Rough figures, taken from calculations and perturbed at random.

We report the approximate HSE06 impurity energy at the interface relative to the Si interior for C in place of Ge or Si at the interface of Si0.75Ge0.25 on Si(001) (1.69×10¹⁴ per cm²) (remark: the alloy is an ordered stand-in) as -0.09 eV.
Turning to Se in place of Ge or Si at the interface of Si0.5Ge0.5 on Si(111) (1.95×10¹⁴ per cm²) (remark: the alloy is an ordered stand-in), the approximate r²SCAN impurity energy at the interface relative to the Si interior amounts to 0.0 eV.
Turning to an interfacial N_Ge or N_Si defect in the Si0.5Ge0.5/Si(001) heterostructure (at a coverage of 1.69 × 10¹⁴ atoms cm⁻²) (remark: another sort of site lies lower; the alloy is an ordered stand-in), the approximate HSE06 impurity energy at the interface relative to the Si interior amounts to -0.16 eV.
For Zn in place of Ge or Si at the interface of Ge on Si(001) (0.84×10¹⁴ per cm²), approximate r²SCAN gives the impurity energy at the interface relative to the Si interior as -0.9 eV.
Question: For interstitial Cu at the In0.5Al0.5As/InP(001) interface (at a coverage of 1.43 × 10¹⁴ atoms cm⁻²), what is the bulk-to-interface segregation energy ΔE_seg (In0.5Al0.5As bulk reference) in approximate HSE06? Answer: 0.00 eV.
As for oxygen substituted for arsenic at the interface of In0.25Ga0.75As grown on GaAs(001) (at a coverage of 1.56 × 10¹⁴ atoms cm⁻²), the bulk-to-interface segregation energy ΔE_seg (In0.25Ga0.75As bulk reference) with approximate r²SCAN comes out at about 0.09 eV.
[approximate HSE06] The bulk-to-interface segregation energy ΔE_seg (InAs bulk reference) for Cu as an interstitial at the interface of InAs on GaSb(001) (1.33×10¹⁴ per cm²) is -0.01 eV.
Result for the Si-on-Si0.75Ge0.25(001) heterojunction with Se incorporated on an interfacial Ge or Si lattice site (at a coverage of 1.66 × 10¹⁴ atoms cm⁻²) (remark: the alloy is an ordered stand-in), approximate r²SCAN level, bulk-to-interface segregation energy ΔE_seg (Si0.75Ge0.25 bulk reference): 0.0 eV.
In the case of Mn incorporated on Ga or In sites at the In0.5Ga0.5P/GaAs(001) heterojunction interface (at a coverage of 1.56 × 10¹⁴ atoms cm⁻²), the bulk-to-interface segregation energy ΔE_seg (GaAs bulk reference) from approximate HSE06 is about -0.20 eV.
Method: approximate r²SCAN; property: impurity energy at the interface relative to the Ge interior; structure: an interfacial Pb_Ge or Pb_Si defect in the Ge/Si(111) heterostructure (at a coverage of 1.95 × 10¹⁴ atoms cm⁻²); value: 0.0 eV.
